| Formula | Symmetry | Theory | Formation energy per atom [eV atom⁻¹] |
|---|---|---|---|
| AlRh₄MgSc₂ | #123 | ML-DFT-r2SCAN | -0.98 |
| NaInP | C2/m | ML-r2SCANh | -0.46 |
| Cu₅Rh₅Sr₂ | #47 | ML-DFT-r2SCAN | -0.13 |
| Au₃Bi₄In₂Sr₆ | #83 | ML-r2SCAN+rVV10 | -0.86 |
| C₇H₆N₂O₅ | #14 | ML-DFT-HSE06 | -0.26 |
| HfCuTiAg | P4mm | ML-DFT-r2SCAN | -0.08 |
| Au₃Pd₄CuTh₁₂Gd₄ | #35 | ML-DFT-r2SCAN | -0.44 |
| Ni₃CrTi₄ | #63 | ML-DFT-PBEsol | -0.31 |
| Zn₃Ca₂O₅ | #156 | ML-DFT-r2SCAN | -2.21 |
| Ga₃Cd₂Cr₄Zn₅N₆ | #15 | ML-DFT-r2SCAN | -0.29 |
| Al₂Si₅Ni₃Ge₂ | #12 | ML-DFT-r2SCAN | -0.23 |
| Sn₁₆O₃₁ | #87 | ML-DFT-r2SCAN | -1.76 |
| BiAlUO6 | P1 | ML-DFT-r2SCAN | -2.74 |
| VK₆P₄ | #186 | ML-r2SCAN+rVV10 | -0.57 |
| Y8CuZn2 | C2/m | ML-DFT-r2SCAN | -0.14 |
| Sc₂YbSi₂ | #141 | ML-DFT-r2SCAN | -0.71 |